Machine-learning estimates, not calculations

{"formula": "bixbyite In2O3", "case": "sulfur-sulfur pair (S_{O}–S_{O})", "xc": "ML-estimated HSE06", "E_bind for (S_{O}–S_{O}) (q = +4) formed from S_{O} (q = +2) + S_{O} (q = +2) (energy released on pairing) [eV]": -0.2}
{"formula": "alpha-quartz SiO2", "sg": "P3221", "case": "P on Si's site next to S on O's site", "xc": "estimated HSE06", "E_bind for (P_{Si}–S_{O}) (q = -1) formed from P_{Si} (q = -1) + S_{O} (q = 0) (energy released on pairing) [eV]": 1.2}
{"formula": "Ga2O3", "sg": "C2/m", "case": "Se migration by the interstitial mechanism, β-phase, charge +6", "xc": "ML-predicted r2SCAN", "migration barrier [eV]": 2.16}
{"formula": "AlN", "case": "iron-carbon pair (Fe_{i}–C_{Al})", "xc": "ML-estimated HSE06", "E_bind for neutral pair from neutral constituents (energy released on pairing) [eV]": 2.44}
{"formula": "3C-SiC", "sg": "F-43m", "case": "P on C's site next to Sb on Si's site", "xc": "ML-HSE06", "remark": "shallow levels aren't counted", "double donor level (2+/1+) above Ev [eV]": 2.02}
{"formula": "GeO2", "sg": "P3_121, no. 152", "case": "hydrogen interstitial migration, α-quartz, q=-1", "xc": "surrogate r2SCAN", "migration barrier [eV]": 0.88}
{"formula": "HfZrO4", "sg": "Pc", "case": "Ag on Hf's site next to La on Zr's site, an ordered alloy", "xc": "surrogate HSE06", "E_bind for Fermi level at the host's own trapped hole's level (energy released on pairing) [eV]": 0.68}
{"formula": "TiC", "sg": "Fm-3m", "case": "Ga migration by the vacancy mechanism, rock-salt, on C's site, paired with a vacancy of C", "xc": "ML-r2SCAN", "migration barrier [eV]": 4.63}